Q: What does ML-r2SCAN with HSE06 band edges give for a nitrogen-on-oxygen substitution in lithium niobite (LiNbO2) (remark: further charges may be stable)?
A: The (0/-1) level relative to the valence band maximum is 0.11 eV.

Task: estimate the ML-r2SCAN with HSE06 band edges result for a fluorine-on-oxygen substitution in SrSeO3 [P2_1/m] (remark: further charges may be stable).
Answer: (0/-1) level relative to the valence band maximum 2.93 eV

Task: estimate the ML-DD-RSH-CAM result for a fluorine vacancy in BaMgF4 [Cmc2_1] (remark: further charges may be stable).
Answer: (0/-1) level relative to the valence band maximum 9.34 eV

Q: What does ML-DD-RSH-CAM give for Ag on Zn's site in Ag2ZnGeS4 [Pc] (remark: further charges may be stable)?
A: The (0/-1) level relative to the valence band maximum is 0.75 eV.

Q: What does ML-DD-RSH-CAM give for interstitial H in Ca(SCN)2 [C2/c] (remark: further charges may be stable)?
A: The (0/-1) level relative to the valence band maximum is 3.17 eV.

Task: estimate the ML-DD-RSH-CAM result for a nitrogen-on-oxygen substitution in TlPt3O4 [Fm-3m] (remark: further charges may be stable).
Answer: (0/-1) level relative to the valence band maximum 0.79 eV

Q: What does ML-r2SCAN with HSE06 band edges give for a phosphorus-on-silicon substitution in Cu2ZnSiS4 [I-42m] (remark: further charges may be stable)?
A: The (0/-1) level relative to the valence band maximum is 1.73 eV.

Q: What does ML-HSE06 give for a gallium-on-germanium substitution in Ge3Si13 [P1] (remark: further charges may be stable)?
A: The (0/-1) level relative to the valence band maximum is 0.03 eV.